Estimates for ideal, clean interfaces

compound  theory  remark  work of separation [J/m²]
Pnma TcP3(100) on Pnma SrCaGe(100)  ML-estimated r²SCAN+rVV10  -  1.32
P6/mmm NbB2(10-11) on Pnnm CaCl2(010)  ML-estimated r²SCAN+rVV10  this method failed a lab check: work of separation  0.64
Cmcm YGe(111) on Fm-3m LuS(100)  ML-estimated r²SCAN+rVV10  -  1.13
Pm-3m VRh3(100) on P21/m HfS3(001)  ML-estimated r²SCAN+rVV10  this method failed a lab check: work of separation  2.38
LaCuO₂(01-12) on a MgH₂(110) substrate  ML-estimated r²SCAN+rVV10  -  0.99
Pd₂B(010) on a CsAuCl₃(112) substrate  ML-estimated r²SCAN+rVV10  this method failed a lab check: work of separation  1.04
Fm-3m Ni(110) on Pm-3m AuZn(100)  ML-estimated r²SCAN+rVV10  -  3.82
P63/mmc Re(10-10) on I41md NbAs(001)  ML-estimated r²SCAN+rVV10  -  4.81
Co₂AlSi₂(0001) on a Ti₅Si₄(100) substrate  ML-estimated r²SCAN+rVV10  -  3.5
InSb(100) on an YPtSb(100) substrate  ML-estimated r²SCAN+rVV10  -  1.37
P6222 NbSi2(10-10) on I4/mmm In(110)  ML-estimated r²SCAN+rVV10  -  2.05
I41/amd Mo2N(001) on R-3m Sb(01-15)  ML-estimated r²SCAN+rVV10  -  1.95
K(110) on W-ended WC(0001) (tungsten carbide structure)  ML-estimated r²SCAN+rVV10  this method has passed no lab check, and failed one on pairs that react  1.04
Nb(110) on a ZnO₂H₂(001) substrate  ML-estimated r²SCAN+rVV10  this method failed a lab check: work of separation  2.19
Ag(100) on a Ti₂N(111) substrate  ML-estimated r²SCAN+rVV10  -  2.87
NbB₂(10-11) on an YCu₅(10-10) substrate  ML-estimated r²SCAN+rVV10  -  2.82
Cu₃Sn(001) on a ScGe(111) substrate  ML-estimated r²SCAN+rVV10  -  1.5
BaPd(010) on a ScPO₄(110) substrate  ML-estimated r²SCAN+rVV10  this method failed a lab check: work of separation  0.68
HfSe₂(0001) on a CdTe(100) substrate  ML-estimated r²SCAN+rVV10  -  0.24
P42/mnm IrO2(110) on Fd-3m ScNi2(100)  ML-estimated r²SCAN+rVV10  -  4.44
Al(001) coating on C(110) (diamond type)  ML-estimated r²SCAN+rVV10  this method failed its lab check  4.17
BaAg₅(11-21) on a TbHg(100) substrate  ML-estimated r²SCAN+rVV10  -  2.24
HfC(100) on a NaInSe₂(11-20) substrate  ML-estimated r²SCAN+rVV10  this method failed a lab check: work of separation  0.67
Zr₂Ni(110) on a Ca₂Sn(100) substrate  ML-estimated r²SCAN+rVV10  this method failed a lab check: work of separation  1.92